Machine-learning estimates

| Crystal | Symmetry | System | Method | Remark | Result |
|---|---|---|---|---|---|
| FeSc2TiO5N | P-6m2 | - | ML-r²SCAN+U | without LO-TO splitting | highest zone-center phonon frequency 785 cm⁻¹ |
| GaP(110) covered by Pd(111) | - | - | ML-r²SCAN+rVV10 with HSE06 band edges | this method failed a lab check | electron barrier 1.2 eV |
| PaTl3Ge2Te6 | C2/m | - | ML-HSE06 | - | estimated band gap 1.3 eV |
| Al0.75In0.25Sb/Ga0.6875Al0.3125As interface, strained to GaSb (001) | - | - | ML-HSE06+SOC | this method failed a lab check | hole barrier from the first layer into the second 0.2 eV |
| Ir(111) on Sr-ended SrMoO3(001) (cubic perovskite structure) | - | - | ML-r²SCAN+rVV10 | this method failed a lab check | work of separation 1.7 J/m² |
| Lu3NbO7 | P-1 | (10-1) surface | ML-r2SCAN | - | ionization potential 6.4 eV |
| crystalline Zr3ScN4 on top of amorphous ZrO2 | - | - | ML-r2SCAN | a learned potential made the glass; this method failed a lab check | effective work function 3.4 eV |
| Si(111) contacted by Ti4P3 | - | - | ML-r2SCAN | - | interface energy 1.1 J/m² |
| (10-1)-oriented TmSO5H surface | P21/c | - | ML-r²SCAN+D4 | - | surface energy 0.7 J/m² |
| Cu alloyed with Fe (T = 700 K) | - | - | ML-r2SCAN | - | free energy of segregation to grain boundaries -0.1 eV |
| glassy Fe80B11Zr9 | - | - | ML-r2SCAN | a learned potential made the glass | formation energy 0.1 eV/atom |
| Mg2SiO4 | I41cd | - | ML-HSE06 | - | electronic permittivity 3.0 |
| K2ZrBi2 intermetallic | C2/c | (110) facet | ML-r2SCAN | - | surface energy 0.2 J/m² |
| AuPdSb | P-62m | - | ML-r2SCAN | - | bulk modulus 119 GPa |
| cesium rubidium potassium bromide Cs2RbK3Br6 | C2/m | - | ML-r²SCAN+rVV10 | - | hole mass 4 m_e |
| lithium iron indium oxide Li3Fe2InO6 | C2/m | - | ML-r2SCAN | - | formation energy -1.9 eV per atom |